Approximate values from a learned model (not first-principles results)

H5BNCl (space group Cmc2_1, #36) by ML-hybrid DFT (HSE06) -> estimated bandgap energy 7.2 eV
EuTaO2 (space group R-3m, #166) by ML-hybrid DFT (HSE06) -> estimated bandgap energy 0.0 eV
C13H13NOPo (space group P21) by ML-hybrid DFT (HSE06) -> estimated bandgap energy 3.3 eV
Li2Be44Mo3Pt (space group P4/mmm, #123) by ML-hybrid DFT (HSE06) -> estimated bandgap energy 0.0 eV
Na2Ca3Mg8Cl24 (space group C2) by ML-hybrid DFT (HSE06) -> estimated bandgap energy 6.7 eV
YVO4 (space group C2/m, #12) by ML-hybrid DFT (HSE06) -> estimated bandgap energy 4.7 eV
Cu4HfTe4 (space group Cmc2_1, #36) by ML-hybrid DFT (HSE06) -> estimated bandgap energy 1.8 eV
Zr2P4O11F6 (space group C2/m, #12) by ML-hybrid DFT (HSE06) -> estimated bandgap energy 6.3 eV
La4AlSiO8N (space group P2_1/c, #14) by ML-hybrid DFT (HSE06) -> estimated bandgap energy 4.5 eV
RbKWS4 (space group P21/m) by ML-hybrid DFT (HSE06) -> estimated bandgap energy 2.8 eV
NbInBi4H2O12 (space group Fm-3m, #225) by ML-G0W0 with spin-orbit coupling -> estimated bandgap energy 2.7 eV
Ge20Si3 (space group Pm-3n, #223) by ML-hybrid DFT (HSE06) -> estimated bandgap energy 1.1 eV
ordered Y3IrTe1.5Se0.5 (space group C2/m, #12) by ML-hybrid DFT (HSE06) -> estimated bandgap energy 0.0 eV
SmVOP2 (space group Pmn2_1, #31) by ML-hybrid DFT (HSE06) (remark: 4f levels left out) -> estimated bandgap energy 0.0 eV
Ni2B2O5 (space group P-1, #2) by ML-GW (G₀W₀@r²SCAN) -> estimated bandgap energy 4.7 eV
SmMoO4F (space group P2_1/c, #14) by ML-hybrid DFT (HSE06) (remark: 4f levels left out) -> estimated bandgap energy 5.4 eV